Machine-learning estimates, not calculations

monoclinic HfO2 (P21/c), Ca on Hf's site next to Ca on Hf's site by ML-HSE06 hybrid DFT (remark: shallow levels aren't counted) -> transition level (-2/-4) above E_v 2.04 eV
4H-SiC (P63mc), Cd on Si's site next to Mg on Si's site by surrogate HSE06 hybrid DFT (remark: shallow levels aren't counted) -> transition level (-3/-4) above E_v 2.54 eV